Wherever a method is named below, the value is a machine-learned estimate of what it would give, not a calculation or measurement. Some random noise has been added.

For one Al atom in an interstitial position at the boundary between Si(110) and a film of Ca$_5$Ge$_3$ (remark: an idealized interface), the segregation energy per atom (most stable interface position minus a position inside the semiconductor) expected from ML-predicted DFT-r2SCAN is -2.4 eV.
With exchange and correlation described by ML-predicted DFT-HSE06, the association energy for neutral defects (positive if bound) for a nearest-neighbor C<sub>Ge</sub>–Mo<sub>Ge</sub> pair in diamond-cubic Ge is 1.1 eV.
Note on a complex of substitutional Cd and Pd at an interstitial site in Si-I: binding energy (positive if they attract) (between neutral defects) with ML-predicted DFT-HSE06 is 1.6 eV.
We report the ML-predicted DFT-HSE06 binding energy of the added interstitial for an extra Fe atom between lattice sites added to a dopant-vacancy complex of composition Mg4V in silicon (Si) (remark: all defects neutral) as 2.40 eV.
This section concerns Sc at an interstitial site at the plane of contact between Al$_{0.6}$Si$_{0.4}$O$_{1.7}$ and Si(100) (remark: an idealized interface; a learned potential made the glass), whose segregation energy per atom (most stable interface position minus a position inside the semiconductor) in ML-predicted DFT-r2SCAN is about -2.08 eV.
